Neural-network predictions for known or invented materials:

TlNdTe₂(0001) (space group R3̄m) | ML-r2SCAN+rVV10 | surface formation energy: 0.29 J/m2